Estimated by a model fitted to DFT

compound, system, functional, E_B (neutral) [eV]
silicon, "Ni_i interstitial next to an extra, interstitial O atom", ML-HSE06, 0.36